CsAsBr2O6 (Pmn21), (010) surface / ML-r2SCAN+rVV10 / surface energy σ: 0.24 J/m²
alpha-CdO$_3$Te, neutral missing Te atom, Te-rich / ML-DFT-r2SCAN / defect formation energy: 5.65 eV
AgPd$_3$(112) slab (I4/mmm) / ML-r2SCAN+rVV10 / surface energy σ: 1.72 J/m²
BHfNRe (P4/nmm) / ML-DFT-r2SCAN / intraband plasma frequency: 5.20 eV
BiCo$_3$ (Fm-3m) / ML-DFT-PBEsol / resistivity ρ at 300 K: 24.8 uOhm cm
Ir$_2$Te$_3$ (R-3) / ML-r2SCAN+rVV10 / estimated band gap: 0.00 eV
glassy Zn$_{0.86}$Si$_{0.14}$O$_{1.14}$ / ML-r2SCAN+rVV10 (remark: a learned potential made the glass) / formation energy per atom (E$_{form}$): -1.82 eV/atom
LiO$_4$SrV (Imma), single Sr ↔ Li site swap, charge: 0 / ML-DFT-r2SCAN / energy required to interchange two atoms on nearby lattice sites: 1.88 eV
O$_4$Te$_3$U$_3$Zr$_3$ (P4/mmm) / ML-DFT-HSE06 / estimated band gap: 0.00 eV
glassy As$_{0.43}$S$_{0.4}$Te$_{0.17}$ / ML-r2SCAN+rVV10 (remark: a learned potential made the glass) / formation energy per atom (E$_{form}$): 0.02 eV/atom
Ca2Mg4IrPd (Amm2) / ML-DFT-r2SCAN / intraband plasma frequency: 4.08 eV
Rb2Ca2(SeO4)3 (P212121), (001) surface / ML-DFT-r2SCAN / ionization potential: 6.67 eV
glassy silicon yttrium oxynitride (Si$_{0.76}$Y$_{0.24}$O$_{1.144}$N$_{0.49}$) / ML-DFT-HSE06 (remark: a learned potential made the glass) / estimated energy gap including band tails: 4.62 eV
SSeSn (P6$_3$mc) / ML-G0W0 with spin-orbit coupling / estimated band gap: 1.65 eV
TiB deposited on InGaAs$_2$(001) / ML-r2SCAN with HSE06 band edges (remark: this method failed a lab check) / Φ$_{Bn}$: -0.10 eV
Cu$_5$Ir$_3$O$_{10}$Ti$_2$(021) slab (Pmmm) / ML-RPBE / hydrogen adsorption energy calculated with the RPBE functional: -0.66 eV
Cr$_3$RbS$_5$ (C2/m) / ML-DFT-r2SCAN / effective mass of holes: 3.16 m₀
YPdAgSi2 (I-4m2) / ML-DFT-r2SCAN / estimated band gap: 0.00 eV
film of B2 HoRh(110) on rhombohedral AlF$_3$(01-12) / ML-r2SCAN+rVV10 (remark: this method failed a lab check) / work of separation: 1.04 J/m²
film of cubic RuAl(100) on fcc Cu(100), coincidence cell 4 / ML-r2SCAN+rVV10 (remark: this method failed a lab check) / work of separation: 4.24 J/m²
AuIn$_5$Se$_8$ (P-42m) / ML-DFT-r2SCAN / shear modulus G: 14.2 GPa
Mn5Fe2O12 (C2/m), at 300 K / ML-DFT-r2SCAN / lattice thermal conductivity without isotope scattering: 13.2 W/m·K
ZnNiFeInO5 (P3m1) / ML-r2SCAN+U / bulk modulus B: 175 GPa
Pm-3m LaSn3(110) on P42/mnm ZnF2(100), fit 2 / ML-r2SCAN+rVV10 with HSE06 band edges (remark: this method failed a lab check) / Φ$_{Bn}$: 0.69 eV